Rough figures, taken from calculations and perturbed at random

crystal & space group & case & functional & remark & result \\
\hline
indium(III) phosphide & - & diffusion of interstitial Fe, 2+ charge state, unpaired electrons: 4 & approximate r²SCAN & - & energy barrier for three-dimensional migration 0.59 eV \\
zinc telluride & - & diffusion of interstitial B, 1+ charge state & approximate r²SCAN & - & energy barrier for three-dimensional migration 1.37 eV \\
silicon & - & vacancy-mediated As diffusion on the Si sublattice, 1- charge state, unpaired electrons: 2 & approximate r²SCAN & If the spin changes on the way, to 0 unpaired electrons, the barrier in r2SCAN could be as low as 1.15 eV; If the spin changes on the way, to 0 unpaired electrons, the barrier in HSE06 could be as low as 1.19 eV & energy barrier for three-dimensional migration 1.38 eV \\
ZrO2 & P21/c & W migration by the interstitial mechanism, monoclinic, charge +2 & approximate HSE06 & - & [1 0 1] migration barrier 3.26 eV \\